Neural-network predictions for real and hypothetical materials (not calculations).

Compound & Space group & Functional & Remark & Result \\
\hline
V2IrAl2 & I4/mmm & ML-r²SCAN & - & net magnetization 0.00 μB/atom \\
SrRuH$_8$ & Pc & ML-HSE06 & - & estimated SOC-corrected minimum direct gap 4.5 eV \\
AuRhS$_2$ & R$\bar{3}$m & ML-r²SCAN & - & zero-point energy (ZPE) 44 meV per atom \\
Y3Pt & P4/mmm & ML-r²SCAN & - & Im ε$_{inter}$ at ħω = 2 eV 15 \\
Mg$_3$Y$_2$UN$_6$ & C2/m & ML-r²SCAN & - & estimated SOC-corrected minimum direct gap 1.5 eV \\
Ga(010) on SnO$_2$(101) (rutile type) & - & ML-r2SCAN+rVV10 & this method failed a lab check & work of adhesion (capped at twice the metal surface energy) 1.9 J m-2 \\
Pt3FeO7 & P21 & ML-r2SCAN+U and PBEsol+U & - & ionic contribution to the dielectric constant 3.9 \\
Ti$_3$Co$_3$Al & Fd$\bar{3}$m & ML-r²SCAN & - & Fermi-level spin polarization magnitude 18 % \\
Ti2MoO4(PO4)2 & Pbcn & ML-r²SCAN & - & atomisation energy per atom 6.0 eV per atom \\
Ir$_2$TiPd$_3$ & P4/mmm & ML-r²SCAN & - & ratio of absorption cross-section to particle volume for a small sphere suspended in water at wavelengths of 700 to 1350 nm 3.0 μm²/μm³ \\
LiMg2ReN4 & P21/m & ML-r²SCAN & - & mean LO phonon frequency ω$_{LO}$ 76 meV \\
Fe$_{48}$P$_{21}$N$_{31}$ glass (at.%) & - & ML-r²SCAN & a learned potential made the glass & avg. bond length 2.34 Å \\
CoGaAl$_4$ & P6$_3$22 & ML-r²SCAN & - & imaginary part of the dielectric function at 633 nm 38 \\
LiSrGaF$_6$ & P312 & ML-r2SCAN shifted to the HSE06 gap & - & long-wavelength limit of the optical refractive index n$_∞$ 1.41 \\
Fr6I2Br3 & C2/m & ML-r2SCAN+rVV10 & - & density of states at the Fermi energy including spin-orbit interaction 0.10 per eV per atom \\
Pd$_5$In$_2$Tl & I4/mmm & ML-r²SCAN & - & Im ε$_{inter}$ at ħω = 1.5 eV 18 \\